Rough figures, taken from calculations and perturbed at random

* bulk 2H-tungsten(IV) sulfide, Cu_i migration, charge state +1: approximate r2SCAN migration barrier (within the (0 0 1) plane) 1.02 eV
* hexagonal lanthanum(III) oxide, diffusion of La-site Ge via La vacancies, charge state -2: approximate r2SCAN (remark: The lowest form's or the saddle's largest moves, in the smaller cell and then in HSE06, add up to over 0.8 Å, so HSE06's value is less sure) migration barrier (within the (0 0 1) plane) 1.94 eV
* BN [F-43m], Si migration by the interstitial mechanism, zinc-blende, charge +2: approximate r2SCAN migration barrier (in all three dimensions) 4.93 eV
* θ-aluminium oxide, Cr_i migration, charge state 0, unpaired electrons: 4: approximate HSE06 migration barrier (along [0 1 0]) 0.44 eV
* diamond-cubic elemental silicon, Ta_i migration, charge state 0, unpaired electrons: 1: approximate HSE06 (remark: If the spin changes on the way, to 3 unpaired electrons, the barrier in r2SCAN could be as low as 2.43 eV; If the spin changes on the way, to 3 unpaired electrons, the barrier in HSE06 could be as low as 2.36 eV) migration barrier (in all three dimensions) 2.59 eV
* rhombohedral lithium metatantalate, C_i migration, charge state -2: approximate HSE06 (remark: The lowest form's or the saddle's largest moves, in the smaller cell and then in HSE06, add up to over 0.8 Å, so HSE06's value is less sure) migration barrier (in all three dimensions) 0.73 eV
* β-gallia, Pt_i migration, charge state +2: approximate r2SCAN migration barrier (along [0 1 0]) 1.34 eV
* fcc gold, N_i migration: approximate r2SCAN migration barrier (in all three dimensions) 0.89 eV
* Sc2O3 [Ia-3], Cl migration by the interstitial mechanism, bixbyite, charge -1: approximate r2SCAN (remark: In r2SCAN a form with the displaced host atom further from the guest, or the host further rearranged, lies up to 0.6 eV below the lowest compact form) migration barrier (in all three dimensions) 1.82 eV
* ZnS [F-43m], Ti migration by the interstitial mechanism, zinc-blende, charge +2, unpaired electrons: 2: approximate r2SCAN migration barrier (in all three dimensions) 0.8 eV
* zircon-type hafnium(IV) silicate, diffusion of O-site N via O vacancies, charge state +1: approximate HSE06 (remark: In r2SCAN a form with the empty site further from the guest, or the host further rearranged, lies up to 0.4 eV below the lowest compact form) migration barrier (along [1 0 0]) 2.27 eV
* polar orthorhombic hafnium dioxide, B_i migration, charge state +3: approximate r2SCAN migration barrier (along [0 0 1]) 0.74 eV